Please note that all values here are machine-learned estimates of the indicated method's results, not actual calculations or measurements. Some random noise has been added.

For the Sb-Ag pair (Sb_Ge–Agᵢ) in germanium (Ge), ML-estimated HSE06 hybrid DFT gives the binding energy E_b for neutral defects (isolated defects minus complex) as 0.0 eV.
Note on the vacancy-centred Ga2V cluster in diamond cubic Si (Fd-3m) after capturing interstitial Zn (remark: all defects neutral): binding energy of the added interstitial with ML-estimated HSE06 hybrid DFT is 3.71 eV.
Our ML-estimated r2SCAN+rVV10 estimate of the impurity-modified work of separation for a film of TiN(001) on TaN(10-11) (ε-TaN type) with Cl impurities at 7.2e14 cm⁻² at the interface (remark: this method has passed no lab check, and failed one on pairs that react) is 1.0 J/m2.
ML-estimated HSE06 hybrid DFT puts the E_bind (positive if bound) for neutral defects for the complex formed by Pd on the Ge site and Bi on the Ge site in zinc blende SiGe (an ordered alloy) at 1.4 eV.
The pairing energy for neutral pair from neutral constituents (> 0 is attractive) that ML-estimated HSE06 hybrid DFT assigns to Li on Ti's site next to interstitial Cr in rutile TiO2 (P42/mnm) is 5.43 eV.
For reference, the ML-estimated HSE06 hybrid DFT E_bind (neutral pair from neutral constituents, energy cost of separating the pair) for a complex of a platinum interstitial and a scandium interstitial (Pt_i–Sc_i) in zinc blende Si0.5Ge0.5 (chemically ordered alloy) is about 0.94 eV.
